Estimates for ideal, clean interfaces

At the estimated r2SCAN+rVV10 level, R-3m AgScO2(0001) with a R-3m CuRhO2(10-11) overlayer shows an ideal work of separation (W_sep) of 1.5 J m-2.